Estimates for ideal, clean interfaces

According to ML-r2SCAN+rVV10, BP (110)/AlSb (110) has a work of separation (WoS) of 1.49 J m-2.